Estimates, from a fitted model

For each compound: ML-estimated Debye characteristic temperature [kelvins]; ML-estimated bulk modulus K [GPa]; ML-estimated formation enthalpy [eV atom⁻¹]
NaCo2Se2: 220 43.0 -0.53
CaZr2Bi2: 200 66 -0.68
YbNi2Ga2: 250 103 -0.55
CaLaZnO4: 420 114 -2.94
Co2Er3Si4: 380 120 -0.81
Na2Ti2Bi2O: 180 47.7 -1.07
Al2Cr3C: 460 163 -0.18
SrRh4Ge12: 280 112 -0.38